# Approximate values from a learned model for known or invented materials

Ca(111)–orthorhombic perovskite-structured LaScO3(100) interface | ML-r2SCAN+rVV10 (remark: this method failed a lab check) | work of separation: 1.20 J/m²
Ta(110)–rock salt-structured NaF(110) interface | ML-r2SCAN+rVV10 (remark: this method failed a lab check) | work of separation: 0.91 J/m²
Rh(001) on TaN-ended Ta2N(10−11) (ε-Fe2N structure) | ML-r2SCAN+rVV10 (remark: this method failed a lab check) | work of separation: 4.22 J/m²
Zn(0001)–rutile-structured IrO2(100) interface | ML-r2SCAN+rVV10 (remark: this method failed a lab check) | work of separation: 2.17 J/m²
Zn(0001)–rutile-structured ZnF2(100) interface | ML-r2SCAN+rVV10 (remark: this method failed a lab check) | work of separation: 0.31 J/m²
Pd(001)–α-MoB-structured MoB(110) interface | ML-r2SCAN+rVV10 (remark: this method failed a lab check) | work of separation: 4.11 J/m²
Ta(110)–rutile-structured SnO2(110) interface | ML-r2SCAN+rVV10 (remark: this method failed a lab check) | work of separation: 3.52 J/m²
K(110) on TaN-ended TaN(0001) (ε-TaN structure) | ML-r2SCAN+rVV10 (remark: this method failed a lab check) | work of separation: 1.45 J/m²
Ir(111)–molybdenum disilicide-structured WSi2(101) interface | ML-r2SCAN+rVV10 (remark: this method failed a lab check) | work of separation: 4.60 J/m²
CoAl(110)–Ca-ended orthorhombic perovskite-structured CaZrO3(010) interface | ML-r2SCAN+rVV10 (remark: this method failed a lab check) | work of separation: 1.22 J/m²
Ir(001)–rock salt-structured HfC(001) interface | ML-r2SCAN+rVV10 (remark: this method failed a lab check) | work of separation: 3.89 J/m²
Pb(001)–delafossite-structured PtCoO2(01−12) interface | ML-r2SCAN+rVV10 (remark: this method failed a lab check) | work of separation: 1.34 J/m²
Co(0001)–FeSi-structured RhSi(001) interface | ML-r2SCAN+rVV10 (remark: this method failed a lab check) | work of separation: 3.57 J/m²
Tl(0001) on BaWO4(001) (scheelite structure) | ML-r2SCAN+rVV10 (remark: this method failed a lab check) | work of separation: 0.35 J/m²
Ni(111) on HfC(110) (rock salt structure) | ML-r2SCAN+rVV10 (remark: this method failed a lab check) | work of separation: 4.59 J/m²
Be(0001) on Pt2Si(112) (ThH2 structure) | ML-r2SCAN+rVV10 (remark: this method failed a lab check) | work of separation: 3.07 J/m²
TiN(001)–CrB-structured TaB(101) interface | ML-r2SCAN+rVV10 (remark: this method failed a lab check) | work of separation: 2.51 J/m²
Pt3Sn(111)–Ga2O3(010) (β-gallia type) interface | ML-r2SCAN+rVV10 (remark: this method failed a lab check) | work of separation: 1.70 J/m²
Au(111)–rock salt-structured NbC(110) interface | ML-r2SCAN+rVV10 (remark: this method failed a lab check) | work of separation: 2.81 J/m²
Ag(111) on TeO2(100) (paratellurite structure) | ML-r2SCAN+rVV10 (remark: this method failed a lab check) | work of separation: 0.41 J/m²
Cu(001)–TiAl-ended antiperovskite-structured Ti3AlC(111) interface | ML-r2SCAN+rVV10 (remark: this method failed a lab check) | work of separation: 4.09 J/m²
Au(001)–B-ended aluminium diboride-structured ScB2(11−21) interface | ML-r2SCAN+rVV10 (remark: this method failed a lab check) | work of separation: 2.99 J/m²
Ag(001)–X1 oxyorthosilicate-structured La2SiO5(−101) interface | ML-r2SCAN+rVV10 (remark: this method failed a lab check) | work of separation: 0.73 J/m²
Pb(001)–rock salt-structured HfC(110) interface | ML-r2SCAN+rVV10 (remark: this method failed a lab check) | work of separation: 2.21 J/m²
CuAu(101)–rock salt-structured BaO(110) interface | ML-r2SCAN+rVV10 (remark: this method failed a lab check) | work of separation: 1.06 J/m²
Ca(111)–Hf-ended orthorhombic perovskite-structured SrHfO3(101) interface | ML-r2SCAN+rVV10 (remark: this method failed a lab check) | work of separation: 1.36 J/m²
Ta(110) on N-ended Ta2N(11−21) (ε-Fe2N structure) | ML-r2SCAN+rVV10 (remark: this method failed a lab check) | work of separation: 4.32 J/m²
Cu(111)–In2O3(01−12) (corundum type) interface | ML-r2SCAN+rVV10 (remark: this method failed a lab check) | work of separation: 1.69 J/m²
Pb(111) on BaF2(111) (fluorite structure) | ML-r2SCAN+rVV10 (remark: this method failed a lab check) | work of separation: 0.29 J/m²
Pb(111) on Ta2O5(111) (B-type pentoxide structure) | ML-r2SCAN+rVV10 (remark: this method failed a lab check) | work of separation: 0.38 J/m²
Cu(111)–C40-structured NbSi2(11−21) interface | ML-r2SCAN+rVV10 (remark: this method failed a lab check) | work of separation: 3.20 J/m²
RuAl(110)–δ-MoN-structured MoN(0001) interface | ML-r2SCAN+rVV10 (remark: this method failed a lab check) | work of separation: 3.67 J/m²